Estimates, from a fitted model

For each compound: ML-estimated Debye temperature θ_D [K]; ML-estimated melting point [kelvin]; ML-estimated bulk modulus [GPa]; ML-estimated shear modulus [GPa]
Lu0.78Sc0.22MnSi: 360 1700 112 68
Hf3Fe2: 270 1700 141 56
Mg3Rh2Pb7: 160 780 59 23.7
EuRu2 [Fd-3m, cubic]: 210 1600 136 41.3
ZrCu2 [P63/mmc, hexagonal]: 310 1300 124 46.1
TiNbAlAs: 420 2000 139 81
Rb2Cu5H8I8O6: 150 630 17.3 7.8
Eu2Ge3Si5: 330 1100 70 44.8